Formula & Space group & Theory & Effective mass (holes) [m_e] \\
\hline
KIn3Br6 & P21/c & ML-r²SCAN+rVV10 & 3.02 \\
C$_{14}$H$_{12}$O$_8$Zn$_2$ & I4$_1$/a & ML-r²SCAN+rVV10 & 8.9 \\
Zn$_3$CaS$_4$ & Cmc2$_1$ & ML-HSE06 + spin-orbit coupling & 1.42 \\
C15H17NO4 & Pbcm & ML-r²SCAN+rVV10 & 7.7 \\